All results below come from a machine-learned surrogate that estimates what the named method would give; none is a calculation or measurement. Some random noise has been added.

The estimated r²SCAN functional places the dopant segregation energy (positive if the dopant prefers the semiconductor interior to every interface site) for the Se_Si substitutional defect at the interface of Ru on Si (111) (remark: an idealized interface) at about -1.62 eV.
Our estimated HSE estimate of the pairing energy (neutral pair from neutral constituents, > 0 is attractive) for the Cr-Li pair (CrSi–LiSi) in Si is about 1.92 eV.
When the Ga_Si substitutional defect at the interface that Si (110) forms with Ta5B6 (remark: an idealized interface) is treated with estimated r²SCAN, the interfacial segregation energy (energy at the preferred interface site, taking the semiconductor interior as zero) is about -1.1 eV.
Density functional theory with estimated HSE puts the binding energy (neutral defects, energy released on pairing) for a vacancy of Si next to interstitial Au in zinc-blende SiGe (F-43m, an ordered alloy) at 3.46 eV.
The estimated r²SCAN result for the interfacial segregation energy (energy at the preferred interface site, taking the semiconductor interior as zero) of an interface between Au (fcc) and Si (111) containing the sodium interstitial (remark: an idealized interface) is -2.5 eV.
The table lists the estimated r2SCAN+rVV10 interfacial work of separation (both surfaces relaxed, impurity retained by the one that binds it more strongly) for an overlayer of Pt (001) on Hf-terminated SrHfO3 (010) with 10.5 chlorine atoms per square nanometre at the buried interface (remark: this method failed a lab check: a work of adhesion's change between two substrates) as 0.95 J m⁻².
When a Ca–B defect pair (Ca_Si–B_Si) in zinc-blende GeSi (F-43m, ordered arrangement of the alloy atoms) is treated with estimated HSE, the Eb for neutral defects (energy cost of separating the pair) is 0.27 eV.
We consider the nickel interstitial trapped by a cluster of two Se substituted next to a vacancy in diamond-cubic germanium (Fd-3m) (remark: all defects neutral), for which the estimated HSE interstitial trapping energy is 2.2 eV.
Estimated r²SCAN puts the dopant segregation energy for an extra platinum atom between lattice sites placed at the GdSi-on-Si (110) interface (remark: an idealized interface) at -3.8 eV.
Estimated relaxed work of separation (impurity left on the energetically preferred surface) for TiN (001) in contact with TiB (210) across an interface containing an amount of chlorine equivalent to 0.39 ML (remark: not checked against measurements) (estimated r²SCAN): 0.6 J m⁻².
The estimated HSE prediction for the interstitial detachment energy (cost of moving the added interstitial far from the cluster, all species neutral) of the fluorine interstitial added to a monovacancy with four Ga substituted in its first shell in α-Ge is 3.1 eV.
Evaluating the relaxed film-substrate work of separation for Cu (001) deposited over fluorine at 7.0 atoms per nm² on Al-terminated V2AlC (0001) (remark: not checked against measurements) with estimated r²SCAN gives 0.79 J m⁻².
If you need the E_bind (positive means attraction) for neutral defects for a substitutional Na atom adjacent to a Ti interstitial in elemental silicon, estimated HSE gives 2.6 eV.
Estimated r²SCAN puts the best-site segregation energy for interstitial copper in the interfacial region of Hf3Ge2/Si (001) (remark: an idealized interface) at -1.61 eV.
The binding energy (cost of moving the two defects far apart, all species neutral) obtained with estimated HSE for the calcium-on-Te substitution paired with oxygen substituting for Mo at nearest-neighbour distance in single-layer MoTe2 is about 2.00 eV.
